Estimated by a model fitted to DFT

## CuAu-I ordered InGaAs2 [P-4m2], nearest-neighbor pair of Zr substituting for Ga and Cu at an In site, an ordered alloy
surrogate HSE06 results
remark: shallow levels aren't counted
transition level below conduction band (0/-1): 0.55 eV

## zinc-blende SiGe [F-43m], As on Ge's site next to interstitial F, an ordered alloy
estimated HSE06 results
remark: shallow levels aren't counted
distance of the +2/0 level below the conduction band: 1.08 eV

## 4H-SiC, S in place of one C atom beside F replacing a C atom
ML-HSE06 results
remark: shallow levels aren't counted
+2/+1 thermodynamic level below the CBM: 1.1 eV

## alpha-SnO, Na at a site normally held by Sn next to Te substituting for O
ML-estimated HSE06 results
remark: shallow levels aren't counted
0/-1 transition level relative to the CBM (downward): 0.24 eV

## wurtzite AlN [P63mc], 1NN complex of the Al monovacancy with Te substituting for N
ML-HSE06 results
remark: shallow levels aren't counted
charge transition level (+3/+2) below the conduction band minimum: 4.64 eV

## polar orthorhombic HfO2, S_O substitutional defect and one N atom in an interstitial position on neighbouring sites
ML-predicted HSE06 results
remark: shallow levels aren't counted
transition level below conduction band (+1/-1): 3.21 eV

## bulk 2H-MoS2, Ge occupying one Mo site and an empty S lattice site on neighbouring sites
surrogate HSE06 results
remark: shallow levels aren't counted
-1/-2 thermodynamic level below the CBM: 0.56 eV

## α-quartz SiO2, Na interstitial directly beside the Na_i defect
ML-HSE06 results
remark: shallow levels aren't counted
+2/0 transition level relative to the CBM (downward): 2.65 eV

## rutile TiO2 [P42/mnm], scandium substituting for titanium beside hafnium in place of one titanium atom
ML-predicted HSE06 results
remark: shallow levels aren't counted
depth of the 0/-1 level below the CBM: 3.05 eV

## MgO [Fm-3m], substitutional F on the O site adjacent to substitutional Sr on the Mg site
surrogate HSE06 results
remark: shallow levels aren't counted
depth of the +1/0 level below the CBM: 0.26 eV

## zinc-blende CdTe [F-43m], single Sc atom replacing Cd paired with a single Te vacancy at nearest-neighbour distance
ML-estimated HSE06 results
remark: shallow levels aren't counted
+3/+1 level below the conduction band minimum: 0.79 eV

## fluorite CaF2, Se_F-Cu_i complex
surrogate HSE06 results
remark: shallow levels aren't counted
energy of the +1/0 transition below the conduction band bottom: 5.39 eV

## fluorite CeO2, single C interstitial and interstitial Na on neighbouring sites
ML-HSE06 results
remark: shallow levels aren't counted
E_C − ε(+3/+1): 1.07 eV

## rhombohedral LaAlO3, nearest-neighbour configuration of Sn substituting for La and the Y-on-La substitution
ML-HSE06 results
remark: shallow levels aren't counted
depth of the +1/-1 level below the CBM: 1.48 eV

## alpha-Al2O3 [R-3c], Cu_Al substitution next to an extra, interstitial H atom
ML-predicted HSE06 results
remark: shallow levels aren't counted
distance of the +1/0 level below the conduction band: 7.03 eV

## m-ZrO2, substitutional Si on the O sublattice paired with a Ti_Zr substitution
surrogate HSE06 results
remark: shallow levels aren't counted
E_C − ε(+6/+4): 3 eV

## diamond cubic Si, single Cr interstitial next to the O_i defect
ML-estimated HSE06 results
remark: shallow levels aren't counted
ε(+1/0) measured down from the conduction band edge: 0.01 eV

## C [Fd-3m], Hf on C's site next to N on C's site
ML-estimated HSE06 results
remark: shallow levels aren't counted
transition level below conduction band (0/-1): 1.37 eV

## zinc-blende GaSb, Cu at a site normally held by Ga and an empty Ga lattice site side by side
ML-HSE06 results
remark: shallow levels aren't counted
0/-1 level below the conduction band minimum: 0.67 eV

## wurtzite BeO, first-neighbour pair formed by Zr occupying one Be site and an extra Cu atom between lattice sites
ML-predicted HSE06 results
remark: shallow levels aren't counted
ε(+1/0) measured down from the conduction band edge: 2.61 eV

## HfSiO₄ [I4₁/amd, no. 141], pair made of interstitial vanadium and antimony on the silicon site
estimated HSE06 hybrid DFT results
remark: shallow levels aren't counted
(+/0) donor level below the conduction band: 3 eV

## β-Ga2O3, substitutional Ge on the Ga site directly beside a single Re atom replacing Ga
surrogate HSE06 results
remark: shallow levels aren't counted
transition level below conduction band (+3/+2): 1.98 eV

## h-BN [P63/mmc], B_N-Nb_B complex
ML-HSE06 results
remark: shallow levels aren't counted
distance of the +1/0 level below the conduction band: 3.11 eV

## zinc-blende ZnS [F-43m], In_Zn-Zr_Zn pair
ML-HSE06 results
remark: shallow levels aren't counted
+3/+1 transition level relative to the CBM (downward): 1.54 eV